Machine-learning estimates, not calculations

Q: What does ML-r2SCAN+rVV10 give for P-3m1 SiTe2(10-10) on P2/c LuTaO4(010) (remark: this method failed a lab check: work of separation)?
A: The work of interfacial separation is 0.29 J/m^2.

Q: What does ML-r2SCAN+rVV10 give for P63/mmc ZrNi3(10-10) on Pm-3m BaZrO3(100) (remark: this method failed a lab check: work of separation)?
A: The work of interfacial separation is 2.21 J/m^2.

Task: estimate the ML-r2SCAN+rVV10 result for orthorhombic Sr3GeO(001)/cubic InAs(110).
Answer: work of interfacial separation 1.27 J/m^2

Task: estimate the ML-r2SCAN+rVV10 result for kagome CoSn(10-10)/orthorhombic Ru4Si3(001).
Answer: work of interfacial separation 4.29 J/m^2

Task: estimate the ML-r2SCAN+rVV10 result for cubic TiRu(100)/rock-salt InTe(111).
Answer: work of interfacial separation 2.56 J/m^2

Task: estimate the ML-r2SCAN+rVV10 result for fluorite-type NiSi2(111)/cubic NbC(100).
Answer: work of interfacial separation 2.12 J/m^2

Task: estimate the ML-r2SCAN+rVV10 result for hexagonal Re(10-11)/monoclinic ScAl3N4(010) [wurtzite (11-20)] (remark: this method failed a lab check: work of separation).
Answer: work of interfacial separation 2.93 J/m^2

Q: What does ML-r2SCAN+rVV10 give for orthorhombic Ru2Si(100)/tetragonal FePt(101)?
A: The work of interfacial separation is 3.69 J/m^2.

Q: What does ML-r2SCAN+rVV10 give for cubic Fe(110)/hexagonal Al5C3N(0001) (remark: this method failed a lab check: work of separation)?
A: The work of interfacial separation is 1.8 J/m^2.

Q: What does ML-r2SCAN+rVV10 give for Pnnm CuSe2(001) on Fm-3m CaO(100) (remark: this method failed a lab check: work of separation)?
A: The work of interfacial separation is 0.53 J/m^2.

Task: estimate the ML-r2SCAN+rVV10 result for cubic TaC(100)/cubic BaF2(110) (remark: this method failed a lab check: work of separation).
Answer: work of interfacial separation 0.69 J/m^2

Task: estimate the ML-r2SCAN+rVV10 result for CrB-type TaB(111)/body-centered tetragonal In(001).
Answer: work of interfacial separation 2.4 J/m^2

Task: estimate the ML-r2SCAN+rVV10 result for R-3m Sb(01-15) on I4/mmm CsAuCl3(112) (remark: this method failed a lab check: work of separation).
Answer: work of interfacial separation 0.32 J/m^2

Task: estimate the ML-r2SCAN+rVV10 result for Rh(001) in contact with YTaO4(−111) (M′-fergusonite type) (remark: this method failed a lab check: a work of adhesion's change between two substrates).
Answer: work of separation (WoS) 1.39 J/m^2

Task: estimate the ML-r2SCAN+rVV10 result for L12 VIr3(110)/cubic BaO(100) (remark: this method failed a lab check: work of separation).
Answer: work of interfacial separation 1.47 J/m^2

Q: What does ML-r2SCAN+rVV10 give for bcc Cr(100)/hexagonal WSe2(0001) (remark: this method failed a lab check: work of separation)?
A: The work of interfacial separation is 0.93 J/m^2.